Estimates, from a fitted model

# ML-estimated heat of formation [eV atom⁻¹]; ML-estimated indentation hardness [GPa]; ML-estimated coefficient of linear thermal expansion [10⁻⁶/K]; ML-estimated average atomic volume [Å³]
AlCo2Ge: -0.43 8.0 12.0 11.8
As0.9P0.1: 0.00 2.23 17.0 22
CuP2Se6: -0.15 1.27 17.3 25
EuBr3: -2.0 0.89 23.7 30
ScBr3: -2.0 0.93 23.6 30
Nd$_{2}$Cr$_{6}$O$_{21}$: -2.1 3.79 13.0 14.9
Rb$_{2}$NbBF$_{10}$: -3.2 1.79 27.5 16.1
LuHf$_{2}$Rh$_{2}$: -0.8 4.85 8.9 19.6
TmHO$_{2}$: -2.9 5.3 11.0 10.6
ScBr2: -1.8 1.42 23.7 27
NiAg$_{2}$HF$_{5}$: -1.6 1.66 21.4 12.3
KInCl$_{4}$: -1.7 0.412 30.7 30
Ho3Nb: -0.04 1.05 9.9 27
ZrN$_{2}$O: -1.7 13.0 7.2 11.1
Sr$_{5}$SiI$_{6}$O$_{4}$: -2.5 1.92 24.3 29
Ba$_{4}$Tm$_{3}$V$_{2}$H$_{9}$O$_{18}$: -2.5 3.98 13.0 12.4
CaRhF$_{5}$: -2.8 3.60 17.3 14.3
YMnF$_{7}$: -3.4 3.46 14.2 13.0
Cr2O: -1.1 10.2 11.0 10.6
EuAl$_{5}$H$_{17}$: -0.19 4.38 13.8 9.7
NdSiO: -2.4 8.3 10.0 18.6
Al$_{3}$P$_{5}$: -0.56 7.5 7.1 18.0
LaRh$_{5}$: -0.26 3.12 8.6 17.4
Mg$_{3}$Os: -0.02 3.32 14.2 18.5